Estimates for ideal, clean interfaces

compound & theory & work of separation W$_{sep}$ [J/m2] \\
\hline
hexagonal Hf$_{5}$Al$_{3}$N (10$\bar{1}$0)/cubic V$_{3}$Sn (110) & surrogate r2SCAN+rVV10 & 4.33 \\
MoSi2-type OsAl$_{2}$ (101)/pyrite-type RuTe$_{2}$ (111) & surrogate r2SCAN+rVV10 & 2.45 \\